Machine-learning estimates, not calculations

[surrogate HSE06] 4H-SiC in P63mc, extra, interstitial iron atom beside a vacancy on the carbon site: binding energy (attraction positive) for v_C(+2) + Fe_i(+1) → v_C–Fe_i(+3) = 0.19 eV
[ML-HSE06] ferroelectric orthorhombic HfO2, Fe at a site normally held by Hf and Lu on the Hf sublattice on neighbouring sites (remark: shallow levels aren't counted): +1/0 thermodynamic level (from VBM) = 0.63 eV